Values estimated by a neural network for known or invented materials (not first-principles results):

We ran ML-r²SCAN+rVV10 with HSE06 band edges on orthorhombic TlF(100) deposited on cubic La$_{2}$O$_{3}$(110) and found that its valence offset (film less substrate) is -0.29 eV.
When cubic SiGe(110) deposited on orthorhombic Ca$_{2}$SnO$_{4}$(101) is calculated with ML-r²SCAN+rVV10 with HSE06 band edges, the valence offset (film less substrate) is 3.25 eV.
When cubic C(110) deposited on tetragonal Si$_{3}$Ge(112) [diamond structure (110)] is calculated with ML-r²SCAN+rVV10 with HSE06 band edges, the valence offset (film less substrate) is -0.59 eV.
When cubic YNiBi(110) deposited on rhombohedral LaCuO$_{2}$(01-12) is calculated with ML-r²SCAN+rVV10 with HSE06 band edges, the valence offset (film less substrate) is 2.77 eV.